Machine-learning estimates, not calculations

- P6/mmm SrAg₅(10-10) covered by I-4 Zr₃Te(100): ML-predicted r2SCAN+rVV10 ideal work of separation (W_sep) 2 J/m2
- I-42d CuGaSe2(110) on Pm-3m SrTiO3(110): ML-predicted r2SCAN+rVV10 ideal work of separation (W_sep) 1 J/m2
- P4/mmm BaNb₄O₆(100) covered by Im-3m Mo(110): ML-predicted r2SCAN+rVV10 ideal work of separation (W_sep) 3.4 J/m2
- Pm-3m Ca₃PN(110) covered by R-3c AlF₃(01-12): ML-predicted r2SCAN+rVV10 ideal work of separation (W_sep) 0.7 J/m2
- I4/mcm Mo5Si3(110) on P213 PdGa(110): ML-predicted r2SCAN+rVV10 ideal work of separation (W_sep) 3.6 J/m2
- TiN(001) on a Sc-terminated ScB₂(11−21) substrate: ML-predicted r2SCAN+rVV10 (remark: this method has passed no lab check, and failed one on pairs that react) separation work 1.4 J/m2
- Mo(110) on a VC(110) substrate: ML-predicted r2SCAN+rVV10 (remark: this method has passed no lab check, and failed one on pairs that react) separation work 5.4 J/m2
- Fd-3m LaRh₂(111) covered by Pa-3 PdSb₂(111): ML-predicted r2SCAN+rVV10 ideal work of separation (W_sep) 3 J/m2
- I-42d CuInSe₂(101) covered by Pm-3m RuAl(110): ML-predicted r2SCAN+rVV10 (remark: this method failed a lab check: work of separation) ideal work of separation (W_sep) 1.7 J/m2
- Pnma Co2Si(100) on Pnma Ca2Ge(001): ML-predicted r2SCAN+rVV10 (remark: this method failed a lab check: work of separation) ideal work of separation (W_sep) 2.2 J/m2
- Fd-3m PrPt₂(110) covered by Pm-3m YMg(100): ML-predicted r2SCAN+rVV10 ideal work of separation (W_sep) 3.5 J/m2
- Cmcm ScGe(111) covered by P4/mmm CoPt(101): ML-predicted r2SCAN+rVV10 ideal work of separation (W_sep) 3 J/m2
- Cmcm Pd₃Te₂(010) covered by Cmce Ga(001): ML-predicted r2SCAN+rVV10 ideal work of separation (W_sep) 1.9 J/m2
- P-1 HfZrO₄(101) [baddeleyite (-101)] covered by Fd-3m MgCu₂(100): ML-predicted r2SCAN+rVV10 (remark: this method failed a lab check: work of separation) ideal work of separation (W_sep) 1.5 J/m2
- I4₁/amd ScPO₄(100) covered by P6₃/mmc Pr(0001): ML-predicted r2SCAN+rVV10 (remark: this method failed a lab check: work of separation) ideal work of separation (W_sep) 1.4 J/m2
- Ga(010) on PdSi(011) (MnP structure): ML-predicted r2SCAN+rVV10 (remark: this method has passed no lab check, and failed one on pairs that react) separation work 2 J/m2
- Fm-3m ScSb(100) covered by Pnma FeB(210): ML-predicted r2SCAN+rVV10 ideal work of separation (W_sep) 2 J/m2
- I-42d CuGaSe₂(101) covered by Fm-3m Au(111): ML-predicted r2SCAN+rVV10 (remark: this method failed a lab check: work of separation) ideal work of separation (W_sep) 1 J/m2
- Pm-3m TiRe(110) covered by Cmcm YSi(001): ML-predicted r2SCAN+rVV10 ideal work of separation (W_sep) 3.2 J/m2
- Fd-3m Bi2Ru2O7(111) on P63/mmc GaS(0001): ML-predicted r2SCAN+rVV10 (remark: this method failed a lab check: work of separation) ideal work of separation (W_sep) 0.6 J/m2
- Fm-3m HfB₁₂(111) covered by Fm-3m LaMg₃(111): ML-predicted r2SCAN+rVV10 ideal work of separation (W_sep) 4.3 J/m2
- F-43m ZnTe(110) on F-43m ZrCoBi(110): ML-predicted r2SCAN+rVV10 ideal work of separation (W_sep) 1.7 J/m2
- Fm-3m Pt(100) covered by P2₁/c MoO₂(10-1): ML-predicted r2SCAN+rVV10 ideal work of separation (W_sep) 2 J/m2
- I41md TaAs(103) on Fm-3m Ca(111): ML-predicted r2SCAN+rVV10 ideal work of separation (W_sep) 2.1 J/m2